Predictions of a model fitted to DFT for materials that may not exist.

| crystal | space group | functional | result |
|---|---|---|---|
| PtMg2Cu3O6 | C2/m | ML-DFT (r2SCAN) | vibrational free energy (600 K) -46 meV/atom |
| CuSrF4 | Cmc2_1 | ML-r²SCAN shifted to the HSE06 gap | refractive index at long wavelengths 1.52 |